README: all listed values are machine-learned estimates of what the stated method would give and should not be cited as calculations or measurements. Some random noise has been added.

As for the first-neighbour pair formed by As at a site normally held by Se and an adsorbed Al atom in ML WSe2, the complex binding energy (sum of the two neutral formation energies minus that of the neutral pair) with ML-estimated hybrid DFT (HSE06) comes out at 2.1 eV.
The ML-estimated DFT (r2SCAN) interfacial segregation energy for an interstitial F atom at the interface between amorphous Y0.6B0.4O1.5 and Si(100) (remark: an idealized interface; a learned potential made the glass) is -2.21 eV.
This section concerns an extra Pd atom between lattice sites in the interfacial region of WNi4/Ge(111) (remark: an idealized interface), whose best-site segregation energy in ML-estimated DFT (r2SCAN) is -1.9 eV.
For a Te_Ge-Zn_Ge pair in Ge, we find the ML-estimated hybrid DFT (HSE06) binding energy of the complex for neutral pair from neutral constituents (positive = bound) to be 2.2 eV.
The ML-estimated hybrid DFT (HSE06) result for the binding energy (> 0 is attractive) for neutral pair from neutral constituents of the complex formed by tantalum replacing boron and antimony replacing nitrogen in zincblende BN is -1.02 eV.
In ML-estimated r2SCAN+rVV10, the work of separation (relaxed, with the impurity staying on whichever surface gives the lower energy) associated with MgB-terminated MgB2(10-14) coated with Bi(0001), with Cl at 8.7 atoms per nm² at the boundary (remark: this method has passed no lab check, and failed one on pairs that react) is 0.3 J/m^2.
In the ML-estimated hybrid DFT (HSE06) description of substitutional niobium on the silicon site adjacent to substitutional fluorine on the germanium site in zinc-blende Si0.5Ge0.5 (F-43m, No. 216, long-range-ordered alloy), the complex binding energy for neutral pair from neutral constituents (positive = bound) is about 2.58 eV.
